# Estimates from a network trained on simulations for known or invented materials (not calculations)

- RhNaGeO4 (space group P4_122), O vacancy migration, ion charge: -2, path: the easiest: ML-r2SCAN on a learned potential's paths migration energy barrier 1.13 eV
- Ti3Cu2O7 (space group P2_1/c), O vacancy migration, ion charge: -2, path: the easiest: ML-r2SCAN on a learned potential's paths migration energy barrier 0.75 eV
- CaLu2O4 (space group P21/m), Ca migration by the vacancy mechanism, charge: 2, path: the easiest: ML-r2SCAN on a learned potential's paths migration energy barrier 1.07 eV
- ZnSi (space group P-6m2), migration of the Si interstitial, path: the easiest: ML-r2SCAN on a learned potential's paths migration energy barrier 0.28 eV
- CdS (space group F-43m), migration of the Cd interstitial, ion charge: 2, path: the easiest: ML-r2SCAN on a learned potential's paths migration energy barrier 0.58 eV
- ZnHgTe2 (space group P-4m2), Zn vacancy migration, ion charge: 2, path: the easiest: ML-r2SCAN+rVV10 on a learned potential's paths migration energy barrier 1.29 eV
- SnIn2RaO6 (space group R3), migration of the Ra interstitial, ion charge: 2, path: the easiest: ML-r2SCAN on a learned potential's paths migration energy barrier 0.76 eV
- NbGaBa2S6 (space group C2/m), migration of the Ba interstitial, ion charge: 2, path: the easiest: ML-r2SCAN on a learned potential's paths migration energy barrier 0.84 eV